Estimates for ideal, clean interfaces

| crystal | method | remark | work of separation [J/m²] |
|---|---|---|---|
| Fm-3m Fe3Si(111) on I4/mmm La2O2Te(101) | surrogate r²SCAN+rVV10 | this method failed a lab check: work of separation | 1.6 |
| Rh(110) on top of tetragonal BaTiO3(100) | surrogate r²SCAN+rVV10 | this method failed a lab check: work of separation | 2.2 |
| Pm-3m PdCu3(100) on Pm-3n Nb3Ge(100) | surrogate r²SCAN+rVV10 | - | 3.9 |
| Cu(110) on top of Ir(111) | surrogate r²SCAN+rVV10 | - | 3.9 |
| P6/mmm SrPd5(0001) on P63/mmc Mg(0001) | surrogate r²SCAN+rVV10 | - | 3.8 |
| Rb2S(111) on top of InSb(111)A | surrogate r²SCAN+rVV10 | - | 0.4 |
| Zr3Ge(100) on top of Ge(100) | surrogate r²SCAN+rVV10 | this method failed a lab check: work of separation | 3.1 |
| Re(0001) on top of TiAl3(101) | surrogate r²SCAN+rVV10 | - | 4.3 |